Machine-learning estimates, not calculations

At the estimated HSE level, P on Si's site next to Se on N's site in β-Si3N4 (P63/m) shows a binding energy (positive if they attract) (P_Si(+1) + Se_N(+1) → P_Si–Se_N(+2)) of -0.64 eV.
At the estimated HSE level, interstitial Mn next to interstitial N in diamond cubic Si (Fd-3m) shows a binding energy (positive if they attract) (Fermi level at the valence band's top) of 1.21 eV.
At the ML-HSE level, Sc on Ga's site next to interstitial C in wurtzite GaN (P63mc) shows a binding energy (positive if they attract) (between neutral defects) of 0.48 eV.
At the estimated HSE level, Ga on As's site next to Ta on Ga's site in zinc-blende GaAs (F-43m) shows a binding energy (positive if they attract) (Ga_As(-2) + Ta_Ga(+1) → Ga_As–Ta_Ga(-1)) of 1.17 eV.
At the ML-predicted HSE level, the complex formed by Se substituting for Si and a Si-on-C antisite in 4H-SiC shows a binding energy (positive if they attract) (Se_Si(+1) + Si_C(0) → Se_Si–Si_C(+1)) of 1.13 eV.
According to ML-HSE, the complex formed by Be substituting for Si and Ga substituting for Si in alpha-quartz SiO2 has a binding energy (positive if they attract) (Fermi level at mid-gap) of -1.11 eV.
According to ML-predicted HSE, Li on Hf's site next to Ti on Hf's site in HfO2 (Pca21) has a binding energy (positive if they attract) (Li_Hf(0) + Ti_Hf(0) → Li_Hf–Ti_Hf(0)) of 0.39 eV.
At the ML-estimated HSE level, the complex formed by As substituting for Zr and C substituting for Hf in ordered Hf0.5Zr0.5O2 (No. 7) (an ordered alloy) shows a binding energy (positive if they attract) (As_Zr(-3) + C_Hf(-2) → As_Zr–C_Hf(-5)) of 0.64 eV.
At the estimated HSE level, the complex formed by As substituting for Te and Sn substituting for Cd in Cd1 Te1 shows a binding energy (positive if they attract) (As_Te(-1) + Sn_Cd(0) → As_Te–Sn_Cd(-1)) of 0.4 eV.
At the surrogate HSE level, the complex formed by Te substituting for As and the H interstitial in CuAu-I ordered In0.5Ga0.5As (No. 115) (an ordered alloy) shows a binding energy (positive if they attract) (Fermi level at the valence band's top) of -0.37 eV.
At the ML-estimated HSE level, the complex formed by As substituting for O and Hf substituting for Al in sapphire (Al2O3) shows a binding energy (positive if they attract) (As_O(-1) + Hf_Al(+1) → As_O–Hf_Al(0)) of 1.1 eV.
According to estimated HSE, the complex formed by substitutional Sn and a Ge self-interstitial in Ge has a binding energy (positive if they attract) (Sn_Ge(0) + Ge_i(0) → Sn_Ge–Ge_i(0)) of 0.07 eV.
At the ML-HSE level, the complex formed by a N-on-B antisite and W substituting for B in h-BN (No. 194) shows a binding energy (positive if they attract) (Fermi level at mid-gap) of 1.14 eV.
At the surrogate HSE level, Ga on Al's site next to interstitial H in wurtzite AlN (P63mc) shows a binding energy (positive if they attract) (Fermi level at the valence band's top) of 0.16 eV.
At the ML-HSE level, the complex formed by C substituting for O and In substituting for Si in zircon-type HfSiO4 shows a binding energy (positive if they attract) (C_O(-1) + In_Si(-1) → C_O–In_Si(-2)) of -0.19 eV.
At the surrogate HSE level, the complex formed by Fe substituting for Ga and Ti substituting for Ga in monoclinic Ga2O3 shows a binding energy (positive if they attract) (Fe_Ga(0) + Ti_Ga(0) → Fe_Ga–Ti_Ga(0)) of 0.29 eV.